# Approximate values from a learned model for possibly hypothetical materials

ML-r2SCAN meta-GGA predicts that Ba3ZrZn4Ga4Ge2 (Immm) has a volume per atom of 23.3 Å3/atom.